Estimates from a network trained on simulations:

crystal  symmetry  theory  mean lattice thermal conductivity with one isotope of each element at 300 K by the Boltzmann equation in r2SCAN [W/(m K)]
Cs₂BaThSe₄  P2/m, #10  ML-r²SCAN+rVV10  1.48